Formula; Symmetry; Case; Theory; Result
AgTlAl4Te8; C2; 300 K; ML-r2SCAN+rVV10; kL (no isotope scattering) 1.35 W/m-K
Na2Ge2S5; C2/c; 300 K; ML-r2SCAN+rVV10; kL (no isotope scattering) 0.68 W/m-K
cotunnite SrF2; -; 300 K; ML-r2SCAN meta-GGA; kL (no isotope scattering) 2.60 W/m-K
RbBaBi; P-62m; -; ML-r2SCAN+rVV10; isotope-pure κph at room temperature, averaged over directions (BTE, r2SCAN) 0.74 W/m-K